We used a machine-learned model to estimate what the named method would give for every value below; these are not calculations or measurements. Some random noise has been added.

Based on surrogate HSE06 hybrid DFT, the binding energy Eb (neutral defects, positive means attraction) for a defect pair of a sodium interstitial defect and substitutional niobium on the beryllium site (Naᵢ–Nb_Be) in wurtzite beryllium oxide (P6₃mc, #186) is estimated at -0.5 eV.
For the binding energy for neutral pair from neutral constituents (positive if bound) for Te on O's site next to Ti on Zr's site in monoclinic ZrO2 (P21/c), the surrogate HSE06 hybrid DFT value is 1.5 eV.
For an extra chromium atom on the monolayer next to one aluminum atom adsorbed on the sheet in single-layer WSe2, we find the surrogate HSE06 hybrid DFT pair stabilization energy (energy saved by combining two neutral defects into a neutral complex) to be 0.21 eV.
For the binding energy Eb for neutral pair from neutral constituents (energy cost of separating the pair) for N on O's site next to interstitial Zr in alpha-quartz GeO2 (P3121), the surrogate HSE06 hybrid DFT value is about 3.7 eV.
